triclinic Ba2 Gd1 Nb1 O6 (space group P1); ML-r2SCAN; m*_h,∥c: 2.94 mₑ
orthorhombic As2 Br5 Cl5 Fr2 Rb2 (space group Pnma); ML-r2SCAN+rVV10; m*_h,∥c: 2.25 mₑ
triclinic C22H27Cl2NSn (space group P-1); ML-r2SCAN+rVV10; m*_h,∥c: 6.6 mₑ
monoclinic Cd1 Ga2 Ho1 Na1 S6 (space group P2_1); ML-r2SCAN+rVV10; m*_h,∥c: 2.52 mₑ